| formula | space group | method | estimated band gap [eV] |
|---|---|---|---|
| Tl2LiGaCl6 | #225 | ML-r²SCAN+rVV10 | 3.2 |